Neural-network predictions for possibly hypothetical materials (not first-principles results).

When MgSc2Sn [Cmcm] is calculated with ML-r²SCAN, the predicted band gap Eg is 0.00 eV.